Sr<sub>0.5</sub>Pb<sub>0.5</sub>Zr<sub>0.25</sub>Hf<sub>0.75</sub>O<sub>3</sub>/CaSnO<sub>3</sub>, pseudomorphic on BiScO<sub>3</sub>(001) by an ML model of a dielectric-dependent hybrid with spin–orbit coupling (remark: this method failed a lab check) => conduction band discontinuity ΔE<sub>c</sub> (positive if higher in CaSnO<sub>3</sub>) -0.98 eV
KTaO<sub>3</sub>/K<sub>0.5</sub>Na<sub>0.5</sub>Ta<sub>0.25</sub>Nb<sub>0.75</sub>O<sub>3</sub>, pseudomorphic on Ba<sub>0.5</sub>Sr<sub>0.5</sub>TiO<sub>3</sub>(001) by an ML model of a dielectric-dependent hybrid with spin–orbit coupling (remark: this method failed a lab check) => conduction band discontinuity ΔE<sub>c</sub> (positive if higher in K<sub>0.5</sub>Na<sub>0.5</sub>Ta<sub>0.25</sub>Nb<sub>0.75</sub>O<sub>3</sub>) -0.45 eV
NaNbO<sub>3</sub>/KTaO<sub>3</sub>, pseudomorphic on LaScO<sub>3</sub>(001) by an ML model of a dielectric-dependent hybrid with spin–orbit coupling (remark: this method failed a lab check) => conduction band discontinuity ΔE<sub>c</sub> (positive if higher in KTaO<sub>3</sub>) 0.43 eV
β-Al1.25In0.25Ga0.5O3/β-Al1.5Ga0.5O3 on β-Ga2O3(−201) by an ML model of a dielectric-dependent hybrid with spin–orbit coupling (remark: this method failed a lab check) => conduction band discontinuity ΔE<sub>c</sub> (positive if higher in β-Al<sub>1.5</sub>Ga<sub>0.5</sub>O<sub>3</sub>) 0.41 eV
β-Al<sub>0.5</sub>In<sub>0.25</sub>Y<sub>1.25</sub>O<sub>3</sub>/β-Al<sub>1.5</sub>In<sub>0.25</sub>Ga<sub>0.25</sub>O<sub>3</sub>, pseudomorphic on β-Al<sub>1.25</sub>In<sub>0.5</sub>Ga<sub>0.25</sub>O<sub>3</sub>(−201) by an ML model of a dielectric-dependent hybrid with spin–orbit coupling (remark: this method failed a lab check) => conduction band discontinuity ΔE<sub>c</sub> (positive if higher in β-Al<sub>1.5</sub>In<sub>0.25</sub>Ga<sub>0.25</sub>O<sub>3</sub>) -0.64 eV
LaScO<sub>3</sub>/KTa<sub>0.5</sub>Sb<sub>0.5</sub>O<sub>3</sub>, pseudomorphic on LaScO<sub>3</sub>(001) by an ML model of a dielectric-dependent hybrid with spin–orbit coupling (remark: this method failed a lab check) => conduction band discontinuity ΔE<sub>c</sub> (positive if higher in KTa<sub>0.5</sub>Sb<sub>0.5</sub>O<sub>3</sub>) -1.81 eV
Ca0.5Pb0.5TiO3/KTaO3 on CaHfO3(001) by an ML model of a dielectric-dependent hybrid with spin–orbit coupling (remark: this method failed a lab check) => conduction band discontinuity ΔE<sub>c</sub> (positive if higher in KTaO<sub>3</sub>) 0.12 eV
SrHf0.5Ti0.5O3/SrSnO3 on KTaO3(001) by an ML model of a dielectric-dependent hybrid with spin–orbit coupling (remark: this method failed a lab check) => conduction band discontinuity ΔE<sub>c</sub> (positive if higher in SrSnO<sub>3</sub>) -0.71 eV